A fitted model's guesses for possibly hypothetical materials (not simulated directly).

At the ML-r²SCAN with HSE06 band edges level, interstitial Nb in Y3NbO7 (space group C2221) (remark: further charges may be stable) shows a transition level below conduction band (0/-1) of 0.86 eV. According to ML-r²SCAN+rVV10 with HSE06 band edges, K on Ba's site in Ba2MgAs2 (space group Cmc21) (in the growth that favours it most) (remark: further charges may be stable) has a formation energy with Fermi level at valence band top (charge -1) of 1.30 eV. According to ML-DFT (r2SCAN), U3Pt3Zn4 (space group I-43d) has a lead of parallel spins over the best other order of -23 meV per magnetic atom. According to ML-DFT (r2SCAN), MnOs4Ga5 (space group P4/mmm) has an elastic constant (C44) of 117.2 GPa. According to ML-DFT (r2SCAN), Sc3TiPt4 (space group Pmmm) has a reflectance (550 nm) of 49.6 %. At the ML-r²SCAN+rVV10 shifted to the HSE06 gap level, TlBaAsS4 (space group Pnma) shows a birefringence at 589 nm of 0.102. According to ML-r²SCAN+rVV10 and r²SCAN, Cd3Zn2TeSe4 (space group Imm2) has a largest shear d of 6.0 pC/N. According to ML-hybrid DFT (HSE06), NiSO3 (space group Pnma) has a predicted least direct gap of 4.46 eV. At the ML-DFT (r2SCAN) level, BaCaMg8Mn4Pt6 (space group Cmmm) shows an interband ε2 (1 eV) of 36.6. According to ML-r²SCAN+rVV10, Sc4GaTe3 (space group P2/c) has a states at the Fermi level of 0.344 per eV per atom. According to ML-r²SCAN+rVV10, Sr4P2O (101)/Pr2O2Te (103) has a shortest distance across of 2.36 Å. According to ML-r²SCAN + SOC, Li2InGaSe4O12 (space group P-1) has a conduction spin splitting of 0.0 meV.